crystal & functional & CBO (film relative to the substrate) [eV] \\
\hline
I-42d ZnSnP2(100)/Cmcm SnSe(010) junction & ML-r²SCAN+rVV10 with HSE06 band edges & 0.66 \\